These calculated values have been blurred a little, so none is exact.

The short answer is that the approximate HSE06 binding energy (positive if they attract) (between neutral defects) for the Sn_Ga–Fe_Ga center in wurtzite GaN (P63mc, no. 186) is about 0.7 eV.
If approximate HSE06 is used for the Hf_In–Ge_In center in bixbyite In2O3 (Ia-3, no. 206), the resulting binding energy (positive if they attract) (between neutral defects) is about -0.08 eV.
The short answer is that the approximate HSE06 binding energy (positive if they attract) (between neutral defects) for the N_i–O_C center in 4H-SiC (P63mc, no. 186) (remark: O_C–N_i(0) can rearrange into a lower defect; O_C–N_i can rearrange into a lower defect; N_i can rearrange into a lower defect) is about 2.61 eV.
Checked the approximate HSE06 binding energy (positive if they attract) (between neutral defects) for the H_i–W_Hf center in monoclinic HfO2 (P21/c, no. 14) and got about 2.2 eV.
Estimated binding energy (positive if they attract) (between neutral defects) for the H_i–P_Te center in ZnTe (F-43m, no. 216) (approximate HSE06): 2.81 eV.
Method: approximate HSE06; property: binding energy (positive if they attract) (between neutral defects); structure: the P_Se–Nb_W center in 2H-WSe2 (P63/mmc, no. 194); value: 0.20 eV.
The value we adopt for the approximate HSE06 binding energy (positive if they attract) (between neutral defects) of the H_i–V_O center in low quartz (SiO2) is 1.8 eV.
Using approximate HSE06, we find that the binding energy (positive if they attract) (between neutral defects) for the Si_Ga–Hf_Ga center in monoclinic Ga2O3 is about -0.46 eV.
If you need the binding energy (positive if they attract) (between neutral defects) for the V_La–Zr_La center in A-type La2O3 (remark: the host may rearrange around Zr_La–v_La(0); a level of Zr_La(0) may be missing; the host may rearrange around v_La(0)), approximate HSE06 gives 4.18 eV.
Approximate HSE06 puts the binding energy (positive if they attract) (between neutral defects) for the V_O–Sn_In center in ZnGaInO4 (P2/m, no. 10, ordered alloy) at about 0.1 eV.
When the Si_Ga–Fe_Ga center in wurtzite GaN is treated with approximate HSE06, the binding energy (positive if they attract) (between neutral defects) is 0.50 eV.
